Machine-learning estimates, not calculations

With ML-predicted HSE06, we obtain for the aluminum vacancy beside phosphorus at an aluminum site in wurtzite AlN an energy lowering upon pairing, P_Al(+2) + v_Al(0) → P_Al–v_Al(+2) of 0.73 eV.

With surrogate HSE06, we obtain for a complex of an extra, interstitial Fe atom and a N interstitial in c-Si (remark: shallow levels aren't counted) a E_C − ε(+1/0) of 0.59 eV.

With surrogate HSE06, we obtain for N at an interstitial site and an extra Co atom between lattice sites side by side in germanium (remark: shallow levels aren't counted) a transition level below conduction band (+1/0) of 0.63 eV.

Calculations on the nearest-neighbour pair of one Be atom in an interstitial position and Zr occupying one Hf site in monoclinic HfO2 with ML-predicted HSE06 (remark: shallow levels aren't counted) yield a ε(-1/-2) measured down from the conduction band edge of 0.21 eV.

Calculations on vacancy-assisted Cr on C sites (with V_C) with charge 0 in SiC (4H) with ML-predicted r2SCAN yield a diffusion barrier of 5.17 eV.

Calculations on a complex of a Be atom occupying a Si site and Zn replacing a Si atom in orthorhombic Si2N2O with surrogate HSE06 yield a fixed-charge binding energy for Be_Si(0) + Zn_Si(0) → Be_Si–Zn_Si(0) of 1.22 eV.

Calculations on the Cu_Zr-Ga_Zr pair in monoclinic ZrO2 (space group P21/c) with ML-predicted HSE06 (remark: shallow levels aren't counted) yield an energy of the -2/-3 transition above the valence band top of 2.32 eV.

Calculations on a complex of a Ni atom at an interstitial site and an extra, interstitial O atom in C (space group Fd-3m) with surrogate HSE06 yield a binding energy in the neutral charge state of 1.63 eV.

Calculations on As on the Al sublattice adjacent to Fe occupying one Al site in θ-Al2O3 with estimated HSE06 (remark: shallow levels aren't counted) yield a transition level above valence band (0/-1) of 4 eV.

Calculations on the Zr_B-Li_i complex in zinc-blende BAs with ML-predicted HSE06 yield a binding energy (positive if they attract) (Zr_B(+1) + Li_i(+1) + 2 e⁻ → Zr_B–Li_i(0)) of 0.31 eV.

Calculations on phosphorus on the zinc site paired with interstitial carbon in zinc-blende ZnTe with ML-estimated HSE06 yield a stabilization energy of the pair in P_Zn(0) + C_i(0) → P_Zn–C_i(0) of 1.42 eV.

With ML-predicted HSE06, we obtain for a Li atom at an interstitial site beside Pd on the Si site in zinc-blende SiGe (an ordered alloy) (remark: shallow levels aren't counted) a location of ε(+1/0) above the valence band edge of 0.22 eV.

Calculations on the first-neighbour pair formed by substitutional Ti on the Hf site and the Sb_Hf substitutional defect in HfZrO4 (space group Pc) (an ordered alloy) with surrogate HSE06 (remark: shallow levels aren't counted) yield a ε(+2/+1) above the valence band maximum of 0.41 eV.

Calculations on In occupying one Sn site directly beside Sr on the Sn sublattice in litharge-type SnO with estimated HSE06 yield a binding energy (positive if they attract) (In_Sn(-1) + Sr_Sn(0) + h⁺ → In_Sn–Sr_Sn(0)) of 0.09 eV.

Calculations on the +2 state of the interstitial Sn atom in ZnSe (space group F-43m) (zinc-blende) with surrogate HSE06 yield an energy barrier for diffusion (excluding formation) of 1.02 eV.

Calculations on Sn occupying one La site immediately neighbouring W at a site normally held by La in hexagonal La2O3 with estimated HSE06 yield a defect-pair binding energy for Sn_La(-3) + W_La(-3) → Sn_La–W_La(-6) of -0.18 eV.

With ML-estimated HSE06, we obtain for a nearest-neighbor pair of interstitial Li and interstitial F in wurtzite GaN (space group P63mc) (remark: shallow levels aren't counted) a thermodynamic +2/0 level above the valence band of 0.28 eV.

Calculations on Lu on B's site next to P on N's site in cubic BN with ML-estimated HSE06 yield a E_B (neutral) of -0.57 eV.

With surrogate HSE06, we obtain for the Sb_Zn-W_In pair in InGaZnO4 (space group P2/m) (an ordered alloy) an energy released by the reaction Sb_Zn(+3) + W_In(+3) → Sb_Zn–W_In(+6) of -2.16 eV.

With surrogate r2SCAN, we obtain for Cr interstitial, q = 0 in MgO (rock-salt) an activation energy for migration of 0.36 eV.

Calculations on migration of interstitial N in GeO2 (space group P3121) (α-quartz, charge +1) with ML-estimated HSE06 yield a migration barrier of 1.68 eV.

With estimated HSE06, we obtain for interstitial O next to Ge on the Mo sublattice in 2H-MoS2 an energy gain upon Ge_Mo(-2) + O_i(0) → Ge_Mo–O_i(-2) of 0.04 eV.

With ML-predicted HSE06, we obtain for the Y_Ga-V_In pair in CuAu-type InGaAs2 (an ordered alloy) a binding energy (positive if they attract) (Y_Ga(0) + v_In(0) → Y_Ga–v_In(0)) of 0.52 eV.

Calculations on a complex of Sr substituting for Ga and a Ti atom occupying a Ga site in beta-Ga2O3 (space group C2/m) with surrogate HSE06 yield a binding energy (positive if they attract) (between neutral defects) of 3.31 eV.